## ML arsenene/VN(100)
ML-r2SCAN+rVV10 with HSE06 band edges results
remark: this method failed a lab check
electron barrier height: 0.35 eV

## ML GaS/HfN(100)
ML-r2SCAN+rVV10 with HSE06 band edges results
remark: this method failed a lab check
electron barrier height: 0.57 eV

## ML HfS2/Nb(110)
ML-r2SCAN+rVV10 with HSE06 band edges results
remark: this method failed a lab check
electron barrier height: 0.44 eV

## ML GaSe/CoSi2(111)
ML-r2SCAN+rVV10 with HSE06 band edges results
remark: this method failed a lab check
electron barrier height: 1.76 eV

## monolayer HfS2 on Td-WTe2
ML-r2SCAN+rVV10 with HSE06 band edges results
remark: this method failed a lab check
electron barrier height: 0.24 eV

## ML SnS2/AuAl2(111)
ML-r2SCAN+rVV10 with HSE06 band edges results
remark: this method failed a lab check
electron barrier height: 0.35 eV

## ML Bi2Te3/TiSe2
ML-r2SCAN+rVV10 with HSE06 band edges results
remark: this method failed a lab check
electron barrier height: 0.26 eV

## monolayer MoSe2 on Nb(100)
ML-r2SCAN+rVV10 with HSE06 band edges results
remark: this method failed a lab check
electron barrier height: 0.76 eV

## ML SnSe2/Mg(0001)
ML-r2SCAN+rVV10 with HSE06 band edges results
remark: this method failed a lab check
electron barrier height: 0.09 eV

## ML MoSSe (S side down)/ZrSiS
ML-r2SCAN+rVV10 with HSE06 band edges results
remark: this method failed a lab check
electron barrier height: 0.55 eV

## ML WS2/Sb(01-12)
ML-r2SCAN+rVV10 with HSE06 band edges results
remark: this method failed a lab check
electron barrier height: 0.52 eV

## monolayer MoS2 on Rh(100)
ML-r2SCAN+rVV10 with HSE06 band edges results
remark: this method failed a lab check
electron barrier height: 0.89 eV